A fitted model's guesses for possibly hypothetical materials (not first-principles results):

Calculations on amorphous Si0.95Mg0.05O0.39N1.04 with ML-r2SCAN with HSE06's shift (remark: a learned potential made the glass; this method failed a lab check) yield a predicted Eg (Tauc) of 4.83 eV.